Er₆C₃Te₂ (C2/m), C vacancy migration, path: the easiest / ML-r²SCAN on a learned potential's paths / migration barrier: 2.9 eV
Im-3m W(110) on Pnma Na2S5(011), fit 2 / ML-r²SCAN+rVV10 with HSE06 band edges (remark: this method failed a lab check) / electron barrier: 2.1 eV
Si₀.₆₈₇₅Ge₀.₁₈₇₅Sn₀.₁₂₅–In₀.₃₇₅Al₀.₀₆₂₅Ga₀.₅₆₂₅P heterointerface on a (110) Ge substrate / ML-HSE06 with spin–orbit coupling (remark: this method failed a lab check) / hole barrier from the first layer into the second: 0.7 eV
Ga3Tl5Ge6ZrAs9 (Cm) / ML-DFT-r2SCAN / bulk modulus: 39 GPa